| formula | symmetry | method | estimated bandgap energy [eV] |
|---|---|---|---|
| strontium gallium tin hydride (SrGaSnH) | P3m1, trigonal | ML-HSE06 | 0.84 |